These calculated values have been blurred a little, so none is exact

Q: What does approximate HSE06 give for Si substituting for C with the Al-on-C substitution as its nearest neighbour in diamond?
A: The E(0/-1) − E_VBM is 3.15 eV.

Task: estimate the approximate HSE06 result for the O monovacancy with a vacancy on the Al sublattice as its nearest neighbour in alpha-Al2O3 (remark: the host may rearrange around v_Al–v_O(+2)).
Answer: energy of the +2/+1 transition above the valence band top 0.77 eV

Task: estimate the approximate HSE06 result for the Be_Ga-Cu_Ga complex in zinc-blende GaAs.
Answer: location of ε(-1/-2) above the valence band edge 0.55 eV

Q: What does approximate HSE06 give for the Sn_Si-V_Si pair in c-Si?
A: The +1/0 level relative to the VBM is 0.92 eV.